Q: What does ML-r²SCAN+rVV10 give for a-Se77Si23 (remark: a learned potential made the glass)?
A: The formation energy per atom is -0.25 eV/atom.